Calculated results with some random noise added

At the approximate HSE06 level, the H_i-N_i complex in monoclinic HfO2 (P21/c) (remark: H_i–N_i(-2) can rearrange into a lower defect; the host may rearrange around H_i–N_i(-2); the host may rearrange around H_i–N_i(-4); H_i–N_i(-4) may not be converged; H_i–N_i can rearrange into a lower defect) shows a transition level for -2/-4 relative to the VBM of 5.39 eV.
According to approximate HSE06, C on O's site next to F on O's site in HfZrO4 (Pc) (an ordered alloy) has an association energy for C_O(-2) + F_O(-1) → C_O–F_O(-3) of -0.03 eV.
According to approximate HSE06, a complex of Mg at a site normally held by Ga and Sn at a site normally held by Ga at nearest-neighbour separation in wurtzite GaN has a binding energy (positive if they attract) (Mg_Ga(-1) + Sn_Ga(+1) → Mg_Ga–Sn_Ga(0)) of 0.35 eV.